Calculated results with some random noise added

| Compound | Symmetry | Case | Theory | Binding energy (positive if they attract) (N_O(-1) + Nb_Hf(0) → N_O–Nb_Hf(-1)) [eV] |
|---|---|---|---|---|
| monoclinic HfO2 | P21/c, monoclinic | Nb_Hf–N_O center | approximate HSE | -0.14 |